Values estimated by a neural network for real and hypothetical materials (not simulated directly).

[ML-DFT (r2SCAN)] Hf3Ir on amorphous ZrO2 with 4.5 O/nm² between them (remark: a learned potential made the glass; this method failed a lab check): gate electrode EWF = 3.6 eV
[ML-DFT (r2SCAN)] Al3Nb on amorphous Al2O3 (remark: a learned potential made the glass; this method failed a lab check): gate electrode EWF = 3.7 eV
[ML-DFT (r2SCAN)] Ga₃V deposited on amorphous ZrO₂ (remark: a learned potential made the glass; this method failed a lab check): gate electrode EWF = 4.0 eV
[ML-DFT (r2SCAN)] Ru₃Pb deposited on amorphous Al₂O₃ (remark: a learned potential made the glass; this method failed a lab check): gate electrode EWF = 4.3 eV